Machine-learning estimates, not calculations

## rutile GeO2 in P42/mnm, Si atom occupying a Ge site paired with Te substituting for O
ML-HSE06 results
neutral complex dissociation energy: 0.04 eV

## hexagonal La2O3 in P-3m1, nearest-neighbor pair of tungsten in place of one lanthanum atom and barium at a lanthanum site
ML-estimated HSE06 results
binding energy (positive if they attract) (between neutral defects): 3.94 eV

## 4H-SiC, B on C's site next to interstitial K
ML-predicted HSE06 results
remark: shallow levels aren't counted
+1/0 level below the conduction band minimum: 2.88 eV

## monoclinic HfO2, complex of Ba at a Hf site and Mn on the Hf site
ML-predicted HSE06 results
remark: shallow levels aren't counted
ε(-3/-4) − E_V: 3.64 eV